## TcLi2F6 [P-3m1]
ML-DFT-r2SCAN results
remark: without LO-TO splitting
highest-frequency Γ mode without LO–TO splitting: 641 cm-1

## In0.1875Al0.125Ga0.6875N/InAlN (In content 6.25%) heterojunction, pseudomorphic on GaN(10−10)
ML-HSE06 + SOC results
remark: this method failed a lab check
VBO (In0.1875Al0.125Ga0.6875N − In0.0625Al0.9375N): 0.6 eV

## KTa0.75Nb0.25O3/PbHfO3 heterojunction, pseudomorphic on Ba0.5Pb0.5TiO3(001)
an ML model of a dielectric-dependent hybrid + SOC results
remark: this method failed a lab check
VBO (KTa0.75Nb0.25O3 − PbHfO3): -0.9 eV

## In (101) contact to 1L GaTe
ML-r2SCAN+rVV10 with HSE06 band edges results
remark: this method failed a lab check
Schottky barrier Φ_n: 0.4 eV

## ordered Mg0.75Cd0.25S [P-43m], neutral Mg-site vacancy (VMg), Mg-rich conditions
ML-DFT-r2SCAN results
formation enthalpy: 6.4 eV

## GeS2 [P3121], (10-10) surface
ML-DFT-r2SCAN results
surface energy per unit area: 0.4 J/m²

## Al2RuLi [Fm-3m], (2 1 0)-oriented surface
ML-DFT-PBEsol results
surface energy per unit area: 1.7 J/m²

## PdCa2N [Cmcm]
ML-DFT-r2SCAN results
estimated VBM–CBM gap: 0.0 eV

## Fe12Al6Mg9Y13 [Pnma], (1 1 1)-oriented surface
ML-DFT-r2SCAN results
surface energy per unit area: 1.3 J/m²

## VTaLi6S8 [P-4m2]
ML-r2SCAN and r2SCAN+rVV10 results
ε(0): 4.7

## NiAl (110)/YPd3 (110)
ML-r2SCAN+rVV10 results
remark: this method failed a lab check
interface separation energy: 3.5 J/m²

## ScOF [Pnma]
ML-DFT-r2SCAN results
m_h: 2.0 m₀